According to ML-r2SCAN+rVV10, C₂H₆AuO₂PS₂ [#2] has a hole mass of 1.62 m_e.
According to ML-DFT (r2SCAN), KTlBaF6 [P-31c] has a hole mass of 16.2 m_e.
According to ML-DFT (r2SCAN), CdRb₄Ge₂O₇ [#2] has a hole mass of 10.6 m_e.
At the ML-DFT (r2SCAN) level, Ta₅LaNa₂O₁₅ [#127] shows a hole mass of 2.69 m_e.
According to ML-r2SCAN+U, Mn₃Na₅Sb₂O₁₀ [#1] has a hole mass of 9.3 m_e.
According to ML-DFT (r2SCAN), Hf₃Gd₄O₁₂ [#146] has a hole mass of 6.9 m_e.
At the ML-r2SCAN+rVV10 level, SnIn₂Se₄ [#111] shows a hole mass of 0.70 m_e.
According to ML-DFT (r2SCAN), MgSiTeO₆ [#163] has a hole mass of 5.2 m_e.